According to an ML model of a dielectric-dependent hybrid with spin–orbit coupling, the NaNbO₃/PbZr₀.₂₅Ti₀.₇₅O₃ interface, coherently strained to (001)-oriented Ba₀.₅Sr₀.₅TiO₃ (remark: this method failed a lab check) has an E_c(PbZr₀.₂₅Ti₀.₇₅O₃) - E_c(NaNbO₃) of 0.20 eV. According to an ML model of a dielectric-dependent hybrid with spin–orbit coupling, YGa0.25Lu0.75O3/KTaO3 on SrTiO3(001) (remark: this method failed a lab check) has an E_c(KTaO₃) - E_c(YGa₀.₂₅Lu₀.₇₅O₃) of -2.74 eV. According to an ML model of a dielectric-dependent hybrid with spin–orbit coupling, the CaHf₀.₂₅Ti₀.₇₅O₃/CaTi₀.₇₅Ge₀.₂₅O₃ interface, coherently strained to (001)-oriented YAl₀.₂₅Lu₀.₇₅O₃ (remark: this method failed a lab check) has an E_c(CaTi₀.₇₅Ge₀.₂₅O₃) - E_c(CaHf₀.₂₅Ti₀.₇₅O₃) of -0.08 eV. At the ML model of a dielectric-dependent hybrid with spin–orbit coupling level, Ca0.5Pb0.5ZrO3/BiLuO3 on PrInO3(001) (remark: this method failed a lab check) shows an E_c(BiLuO₃) - E_c(Ca₀.₅Pb₀.₅ZrO₃) of -0.84 eV. According to an ML model of a dielectric-dependent hybrid with spin–orbit coupling, the β-Al₀.₇₅Ga₁.₂₅O₃/β-Al₀.₇₅In₀.₅Ga₀.₇₅O₃ interface, coherently strained to (−201)-oriented β-AlIn₀.₂₅Ga₀.₇₅O₃ (remark: this method failed a lab check) has an E_c(β-Al₀.₇₅In₀.₅Ga₀.₇₅O₃) - E_c(β-Al₀.₇₅Ga₁.₂₅O₃) of -0.39 eV. At the ML model of a dielectric-dependent hybrid with spin–orbit coupling level, BaTiO3/Y0.5Bi0.5ScO3 on Sr0.5Pb0.5SnO3(001) (remark: this method failed a lab check) shows an E_c(Y₀.₅Bi₀.₅ScO₃) - E_c(BaTiO₃) of 1.58 eV. According to an ML model of a dielectric-dependent hybrid with spin–orbit coupling, the β-Al₀.₇₅In₀.₅Ga₀.₇₅O₃/β-In₀.₅Ga₁.₅O₃ interface, coherently strained to (010)-oriented β-Ga₂O₃ (remark: this method failed a lab check) has an E_c(β-In₀.₅Ga₁.₅O₃) - E_c(β-Al₀.₇₅In₀.₅Ga₀.₇₅O₃) of -0.47 eV. According to an ML model of a dielectric-dependent hybrid with spin–orbit coupling, the NaTaO₃/KNbO₃ interface, coherently strained to (001)-oriented Sr₀.₅Pb₀.₅TiO₃ (remark: this method failed a lab check) has an E_c(KNbO₃) - E_c(NaTaO₃) of -1.13 eV. According to an ML model of a dielectric-dependent hybrid with spin–orbit coupling, the β-AlIn₀.₂₅Ga₀.₇₅O₃/β-Al₀.₅In₀.₂₅Ga₁.₂₅O₃ interface, coherently strained to (001)-oriented β-Al₁.₅In₀.₂₅Ga₀.₂₅O₃ (remark: this method failed a lab check) has an E_c(β-Al₀.₅In₀.₂₅Ga₁.₂₅O₃) - E_c(β-AlIn₀.₂₅Ga₀.₇₅O₃) of -0.35 eV. At the ML model of a dielectric-dependent hybrid with spin–orbit coupling level, La0.5Bi0.5AlO3/KNbO3 on SrTiO3(001) (remark: this method failed a lab check) shows an E_c(KNbO₃) - E_c(La₀.₅Bi₀.₅AlO₃) of -1.59 eV. At the ML model of a dielectric-dependent hybrid with spin–orbit coupling level, the Sr₀.₅Pb₀.₅Zr₀.₂₅Ti₀.₇₅O₃/Sr₀.₅Pb₀.₅Zr₀.₅Ti₀.₅O₃ interface, coherently strained to (001)-oriented SrHfO₃ (remark: this method failed a lab check) shows an E_c(Sr₀.₅Pb₀.₅Zr₀.₅Ti₀.₅O₃) - E_c(Sr₀.₅Pb₀.₅Zr₀.₂₅Ti₀.₇₅O₃) of 0.63 eV. At the ML model of a dielectric-dependent hybrid with spin–orbit coupling level, La0.5Bi0.5Al0.75In0.25O3/LaScO3 on La0.5Y0.5ScO3(001) (remark: this method failed a lab check) shows an E_c(LaScO₃) - E_c(La₀.₅Bi₀.₅Al₀.₇₅In₀.₂₅O₃) of 1.72 eV. At the ML model of a dielectric-dependent hybrid with spin–orbit coupling level, the BaSnO₃/Sr₀.₅Pb₀.₅HfO₃ interface, coherently strained to (001)-oriented LaInO₃ (remark: this method failed a lab check) shows an E_c(Sr₀.₅Pb₀.₅HfO₃) - E_c(BaSnO₃) of 2.53 eV. According to an ML model of a dielectric-dependent hybrid with spin–orbit coupling, PbZrO3/Ba0.5Sr0.5HfO3 on PbZr0.25Ti0.75O3(001) (remark: this method failed a lab check) has an E_c(Ba₀.₅Sr₀.₅HfO₃) - E_c(PbZrO₃) of 1.39 eV. At the ML model of a dielectric-dependent hybrid with spin–orbit coupling level, the Sr₀.₅Pb₀.₅Zr₀.₇₅Ti₀.₂₅O₃/LaGa₀.₇₅Sc₀.₂₅O₃ interface, coherently strained to (001)-oriented KNbO₃ (remark: this method failed a lab check) shows an E_c(LaGa₀.₇₅Sc₀.₂₅O₃) - E_c(Sr₀.₅Pb₀.₅Zr₀.₇₅Ti₀.₂₅O₃) of 1.92 eV. At the ML model of a dielectric-dependent hybrid with spin–orbit coupling level, β-In0.5Ga1.5O3/β-Al0.75In0.5Ga0.75O3 on β-Al1.5In0.25Ga0.25O3(−201) (remark: this method failed a lab check) shows an E_c(β-Al₀.₇₅In₀.₅Ga₀.₇₅O₃) - E_c(β-In₀.₅Ga₁.₅O₃) of 0.37 eV. According to an ML model of a dielectric-dependent hybrid with spin–orbit coupling, the LaInO₃/K₀.₅Na₀.₅SbO₃ interface, coherently strained to (001)-oriented BiYO₃ (remark: this method failed a lab check) has an E_c(K₀.₅Na₀.₅SbO₃) - E_c(LaInO₃) of -3.35 eV. According to an ML model of a dielectric-dependent hybrid with spin–orbit coupling, the KNbO₃/KTa₀.₂₅Nb₀.₇₅O₃ interface, coherently strained to (001)-oriented SrTiO₃ (remark: this method failed a lab check) has an E_c(KTa₀.₂₅Nb₀.₇₅O₃) - E_c(KNbO₃) of 0.09 eV. According to an ML model of a dielectric-dependent hybrid with spin–orbit coupling, the La₀.₅Y₀.₅InO₃/Sr₀.₅Pb₀.₅ZrO₃ interface, coherently strained to (001)-oriented SrSnO₃ (remark: this method failed a lab check) has an E_c(Sr₀.₅Pb₀.₅ZrO₃) - E_c(La₀.₅Y₀.₅InO₃) of 0.00 eV. At the ML model of a dielectric-dependent hybrid with spin–orbit coupling level, the β-AlIn₀.₅Ga₀.₅O₃/β-Al₀.₅Ga₁.₅O₃ interface, coherently strained to (−201)-oriented β-Al₀.₅Ga₁.₅O₃ (remark: this method failed a lab check) shows an E_c(β-Al₀.₅Ga₁.₅O₃) - E_c(β-AlIn₀.₅Ga₀.₅O₃) of 0.12 eV. According to an ML model of a dielectric-dependent hybrid with spin–orbit coupling, SrSnO3/K0.5Ag0.5SbO3 on AgSbO3(001) (remark: this method failed a lab check) has an E_c(K₀.₅Ag₀.₅SbO₃) - E_c(SrSnO₃) of -2.54 eV. At the ML model of a dielectric-dependent hybrid with spin–orbit coupling level, the β-In₀.₅Ga₁.₅O₃/β-Al₁.₂₅In₀.₂₅Ga₀.₅O₃ interface, coherently strained to (−201)-oriented β-Al₀.₇₅Ga₁.₂₅O₃ (remark: this method failed a lab check) shows an E_c(β-Al₁.₂₅In₀.₂₅Ga₀.₅O₃) - E_c(β-In₀.₅Ga₁.₅O₃) of 0.98 eV. According to an ML model of a dielectric-dependent hybrid with spin–orbit coupling, β-Al0.75In0.25GaO3/β-Al0.75Ga1.25O3 on β-Al1.5Ga0.5O3(−201) (remark: this method failed a lab check) has an E_c(β-Al₀.₇₅Ga₁.₂₅O₃) - E_c(β-Al₀.₇₅In₀.₂₅GaO₃) of 0.17 eV. At the ML model of a dielectric-dependent hybrid with spin–orbit coupling level, the Ba₀.₅Sr₀.₅Hf₀.₇₅Ti₀.₂₅O₃/Ca₀.₅Pb₀.₅SnO₃ interface, coherently strained to (001)-oriented PrScO₃ (remark: this method failed a lab check) shows an E_c(Ca₀.₅Pb₀.₅SnO₃) - E_c(Ba₀.₅Sr₀.₅Hf₀.₇₅Ti₀.₂₅O₃) of -0.44 eV. At the ML model of a dielectric-dependent hybrid with spin–orbit coupling level, NaTaO3/K0.5Na0.5TaO3 on La0.5Y0.5AlO3(001) (remark: this method failed a lab check) shows an E_c(K₀.₅Na₀.₅TaO₃) - E_c(NaTaO₃) of -0.28 eV. According to an ML model of a dielectric-dependent hybrid with spin–orbit coupling, the β-Al₁.₅In₀.₅O₃/β-Al₀.₇₅Ga₁.₂₅O₃ interface, coherently strained to (001)-oriented β-Al₁.₂₅Ga₀.₇₅O₃ (remark: this method failed a lab check) has an E_c(β-Al₀.₇₅Ga₁.₂₅O₃) - E_c(β-Al₁.₅In₀.₅O₃) of -0.04 eV. According to an ML model of a dielectric-dependent hybrid with spin–orbit coupling, the SrGeO₃/SrTiO₃ interface, coherently strained to (001)-oriented GdScO₃ (remark: this method failed a lab check) has an E_c(SrTiO₃) - E_c(SrGeO₃) of 1.34 eV. At the ML model of a dielectric-dependent hybrid with spin–orbit coupling level, KTa0.25Nb0.75O3/NaSbO3 on PbSnO3(001) (remark: this method failed a lab check) shows an E_c(NaSbO₃) - E_c(KTa₀.₂₅Nb₀.₇₅O₃) of -0.88 eV. At the ML model of a dielectric-dependent hybrid with spin–orbit coupling level, SrHfO3/Ba0.5Pb0.5HfO3 on CaHfO3(001) (remark: this method failed a lab check) shows an E_c(Ba₀.₅Pb₀.₅HfO₃) - E_c(SrHfO₃) of -1.47 eV. At the ML model of a dielectric-dependent hybrid with spin–orbit coupling level, the β-AlIn₀.₂₅Ga₀.₇₅O₃/β-Al₁.₅In₀.₂₅Ga₀.₂₅O₃ interface, coherently strained to (−201)-oriented β-Ga₂O₃ (remark: this method failed a lab check) shows an E_c(β-Al₁.₅In₀.₂₅Ga₀.₂₅O₃) - E_c(β-AlIn₀.₂₅Ga₀.₇₅O₃) of 0.38 eV. At the ML model of a dielectric-dependent hybrid with spin–orbit coupling level, KNb0.5Sb0.5O3/KTaO3 on SrTiO3(001) (remark: this method failed a lab check) shows an E_c(KTaO₃) - E_c(KNb₀.₅Sb₀.₅O₃) of -0.81 eV. At the ML model of a dielectric-dependent hybrid with spin–orbit coupling level, the β-Ga₂O₃/β-Al₀.₂₅Ga₁.₇₅O₃ interface, coherently strained to (010)-oriented β-Al₀.₇₅In₀.₅Ga₀.₇₅O₃ (remark: this method failed a lab check) shows an E_c(β-Al₀.₂₅Ga₁.₇₅O₃) - E_c(β-Ga₂O₃) of 0.23 eV.